Compound & Space group & System & Method & Remark & Result \\
\hline
AgIn3 & Pm-3m & - & ML-r²SCAN & - & bulk modulus B0 50.0 GPa \\
Ag3 F9 U1 & Cc & - & ML-HSE & - & predicted band-gap energy 2.32 eV \\
C1 N3 Ta1 & P63/m & - & ML-r2SCAN+rVV10 & - & enthalpy of formation -0.54 eV/atom \\
monolayer GaS on Ir(100) & - & - & ML-r2SCAN+rVV10 & - & energy per unit area to separate the interface into unrelaxed slabs 1.44 J/m² \\
Mn(HF2)2 & Fddd & - & ML-HSE & - & predicted band-gap energy 6.52 eV \\
Cu4SnP8 & I41/a & (101) surface, from the bulk band edges & ML-r²SCAN & - & IP 5.08 eV \\
Cu2O(110) on top of Rb2O(111) & - & - & ML-r2SCAN+rVV10 & this method failed a lab check & separation work 1.37 J/m² \\
Co1 Mg7 Pt10 & C2 & - & ML-r²SCAN & - & predicted band-gap energy 0.00 eV \\
copper oxoselenite & C2/m & - & ML-HSE & - & ion-clamped dielectric constant 4.08 \\
Mg3 Mo1 N4 & P1 & - & ML-HSE & - & predicted band-gap energy 3.12 eV \\
cobalt(II) niobate & P42/mnm & - & ML-r2SCAN+U & - & enthalpy of formation -2.63 eV/atom \\
amorphous Ga12Ge6Se82 & - & - & ML-r2SCAN with HSE06's shift & a learned potential made the glass; this method failed a lab check & predicted Tauc band gap 1.43 eV \\